Neither calculated nor measured, every value below is a machine-learned model's estimate of what the named method would find. Some random noise has been added.

The entry for diamond-cubic Ge (Fd-3m) containing interstitial Co attached to a vacancy whose nearest neighbours include one S records the ML-predicted DFT-HSE06 capture energy (drop in energy on adding one neutral interstitial to the neutral cluster) as about 3.2 eV.
If you need the trap binding energy (last interstitial only, all species neutral, positive if trapped) for the Ta interstitial trapped by a cluster of two Zn substituted next to a vacancy in silicon, ML-predicted DFT-HSE06 gives about 2.55 eV.
The ML-predicted DFT-HSE06 number for the binding energy E_b (neutral defects, positive = bound) of a defect pair of a Mg-for-Si substitution and a Be-for-Ge substitution in zinc blende Si0.5Ge0.5 (alloy with ordered site occupancy) is 0.93 eV.
Within ML-predicted DFT-HSE06, the binding energy (positive if they attract) (between neutral defects) for a pair made of Hf at an interstitial site and a substitutional Re impurity in diamond-cubic Ge (Fd3̄m) comes to about 2.10 eV.
With ML-predicted DFT-HSE06, the binding energy of the complex (neutral defects, energy released on pairing) for a Hf–Na defect pair (Hf_{Si}–Na_{Si}) in diamond cubic Si (Fd-3m) is 2.3 eV.
The ML-predicted DFT-HSE06 data give the binding energy (positive if they attract) (between neutral defects) for interstitial Al next to interstitial S in zinc-blende SiGe (F-43m, an ordered alloy) as 1.23 eV.
For the E_bind for neutral defects (energy cost of separating the pair) of C on Ge's site next to interstitial Al in diamond-cubic Ge (Fd-3m), ML-predicted DFT-HSE06 yields 1.50 eV.
The ML-predicted DFT-HSE06 number for the binding energy (positive if they attract) (between neutral defects) of Pd at an interstitial site next to Pd on a lattice site in Ge is 1.6 eV.
With ML-predicted DFT-HSE06, the pair binding energy for neutral defects (isolated defects minus complex) for the W–Cu complex (W_i–Cu_Si) in zinc-blende Si0.5Ge0.5 (F-43m, ordered alloy) is 2.19 eV.
Method: ML-predicted DFT-HSE06; property: neutral-interstitial binding energy; structure: the complex formed when the Pt_i defect joins a complex of one vacancy and one Zn on adjoining lattice sites in Si; value: 4.62 eV.
For a system consisting of the (Cu_{Si}–Sc_{Si}) defect complex in zinc-blende SiGe (No. 216, ordered alloy phase), the ML-predicted DFT-HSE06 binding energy of the complex (energy released on pairing) for neutral defects is 0.52 eV.
The ML-predicted DFT-HSE06 binding energy (positive if they attract) (between neutral defects) for the complex formed by bismuth incorporated on the silicon sublattice and vanadium in an interstitial position in zinc-blende Si₀.₅Ge₀.₅ (compositionally ordered alloy) is 0.19 eV.
Note that the ML-predicted DFT-HSE06 association energy (neutral defects, positive means attraction) for the yttrium–sulfur complex (Y_Si–S_i) in silicon is 2.5 eV.
The ML-predicted DFT-HSE06 data give the total binding energy (neutral cluster relative to all its separate neutral parts, positive if bound) for a vacancy decorated with one Te and one C on adjacent substitutional sites in diamond-cubic Ge (Fd-3m) as 2.7 eV.
Checked the ML-predicted DFT-HSE06 complex binding energy (neutral pair from neutral constituents, positive means attraction) for Hf on Si's site next to interstitial Sc in diamond cubic Si (Fd-3m) and got 0.8 eV.
Property: capture energy (drop in energy on adding one neutral interstitial to the neutral cluster); system: the vacancy-centred Sn4V cluster in Si after capturing the Mn interstitial; ML-predicted DFT-HSE06 value: 1.8 eV.
System: Li at an interstitial site added to a vacancy whose nearest neighbours include two P in diamond-cubic germanium (Fd-3m, #227); functional: ML-predicted DFT-HSE06; incremental binding energy (separate cluster and interstitial minus the combined complex, all neutral): 2.64 eV.
